Estimates, from a fitted model

# ML-estimated lattice constant a [nm]; ML-estimated average atomic volume [Å³]
CaMgPr2S5 [No. 140] | 0.82 22.5
LaSc [R-3m] | 0.369 30.8
Ca2CuO6Te [No. 225] | 0.621 11.76
SmPd2As2 [I4/mmm] | 0.419 18.25
Ba4NaS12V3 [No. 122] | 1.03 25.4
Co3O2V9 [No. 164] | 0.538 11.90
Ga3Na2 [No. 119] | 0.75 21.5
Pb0.77Fe0.23Ti0.5Co0.5O3 [P4mm] | 0.443 12.31
Al2Cl8Cu2S3Sb2 [No. 176] | 0.81 25.4
Mo0.95Ti0.05 [No. 229] | 0.374 15.48
Mn0.1Co0.9Sb2O4 [No. 135] | 0.89 15.39
KLaNaS5Ta [No. 129] | 0.81 25.7
BaY0.5La0.5FeCuO4.95 [No. 99] | 0.387 13.10
MnNi2 [Fd-3m] | 0.501 11.98
NdS2ScTe [No. 129] | 0.454 25.4
FeMn2O6V [No. 161] | 0.64 11.26